Machine-learning estimates, not calculations

| Crystal | Theory | Remark | Ideal work of separation [J m⁻²] |
|---|---|---|---|
| tetragonal BPO4(100) with a cubic Pd16S7(110) overlayer | ML-predicted r²SCAN+rVV10 | this method failed a lab check: work of separation | 0.56 |
| rhombohedral MgB9N(0001) with an orthorhombic PbBr2(001) overlayer | ML-predicted r²SCAN+rVV10 | - | 0.63 |
| Pm-3m ScAl3(111) on Pm-3m YAg(111) | ML-predicted r²SCAN+rVV10 | - | 2.24 |
| Fe(110)–Si2N2O(010) interface | ML-predicted r²SCAN+rVV10 | this method failed its lab check | 2.69 |
| I4/mmm Y2BiO2(101) on Cmcm ScSi(010) | ML-predicted r²SCAN+rVV10 | - | 1.69 |
| orthorhombic Ag2BaSnSe4(010) with a trigonal Ta2C(01-11) overlayer | ML-predicted r²SCAN+rVV10 | this method failed a lab check: work of separation | 2.07 |
| tetragonal Cu2ZnSiTe4(103) with a loellingite FeAs2(001) overlayer | ML-predicted r²SCAN+rVV10 | - | 1.09 |
| WC-type MoP(10-10) with a trigonal Ni2In3(0001) overlayer | ML-predicted r²SCAN+rVV10 | - | 1.78 |
| hexagonal AuSn(10-10) with a cubic NbO(100) overlayer | ML-predicted r²SCAN+rVV10 | - | 2.66 |
| orthorhombic Cr3C2(001) with a fcc Cu(100) overlayer | ML-predicted r²SCAN+rVV10 | - | 3.79 |
| tetragonal Zr3Te(100) with a CsCl-type PrHg(110) overlayer | ML-predicted r²SCAN+rVV10 | - | 2.09 |
| tetragonal NbAs(001) with an orthorhombic NiSi(001) overlayer | ML-predicted r²SCAN+rVV10 | - | 4.01 |
| cubic LaRu2(100) with a rhombohedral SrSn2As2(0001) overlayer | ML-predicted r²SCAN+rVV10 | - | 1.88 |
| TaN(11-20) (P-6m2) with an orthorhombic BaAg2(011) overlayer | ML-predicted r²SCAN+rVV10 | - | 1.68 |
| Ca(001) on Ta2Si(101) (CuAl2 structure) | ML-predicted r²SCAN+rVV10 | this method has passed no lab check, and failed one on pairs that react | 2 |
| monoclinic ZrTe3(001) with a η′-Cu6Sn5(100) overlayer | ML-predicted r²SCAN+rVV10 | - | 0.74 |
| hexagonal Zn(0001) with an α-Pt2Si(101) overlayer | ML-predicted r²SCAN+rVV10 | - | 2.24 |
| TiSi2-type RuAl2(001) with a rhombohedral Sr2NI(10-14) overlayer | ML-predicted r²SCAN+rVV10 | - | 1 |
| perovskite LaRhO3(100) with an orthorhombic HfGeTe4(010) overlayer | ML-predicted r²SCAN+rVV10 | - | 0.72 |
| cubic CoGa(110) with a cubic YZn(110) overlayer | ML-predicted r²SCAN+rVV10 | - | 2.87 |
| hexagonal Hf5Ge3(0001) with a cubic AuZn(111) overlayer | ML-predicted r²SCAN+rVV10 | - | 3.56 |
| cubic YB6(111) with a fluorite-type DyH2(111) overlayer | ML-predicted r²SCAN+rVV10 | - | 1.7 |
| bcc Nb(100) with an α-Al(100) overlayer | ML-predicted r²SCAN+rVV10 | - | 3.91 |
| tetragonal BaCu2O2(100) with a β-Mo2N(101) overlayer | ML-predicted r²SCAN+rVV10 | this method failed a lab check: work of separation | 2.55 |
| A15 Nb3Te(111) with an orthorhombic Cu2SnTe3(101) overlayer | ML-predicted r²SCAN+rVV10 | - | 2.79 |
| I41/amd Sn(101) on P-62m SrAs(10-10) | ML-predicted r²SCAN+rVV10 | this method failed a lab check: work of separation | 1.14 |
| hexagonal Mg(10-10) with a body-centered tetragonal In(110) overlayer | ML-predicted r²SCAN+rVV10 | - | 1.21 |
| C2/c V2Se9(110) on Pnma CaZrO3(010) | ML-predicted r²SCAN+rVV10 | - | 0.76 |
| rhombohedral SnSb2Te4(0001) with a rock-salt MgO(100) overlayer | ML-predicted r²SCAN+rVV10 | - | 0.32 |
| Pm-3m TiRu(111) on F-43m ZnS(111)A | ML-predicted r²SCAN+rVV10 | this method failed a lab check: work of separation | 2.52 |
| Fdd2 Ag2O3(010) on I4/mmm CaO2(001) | ML-predicted r²SCAN+rVV10 | - | 1.33 |
| Pmn21 Ag3PS4(010) on Pc Ag2ZnSiS4(010) | ML-predicted r²SCAN+rVV10 | - | 0.67 |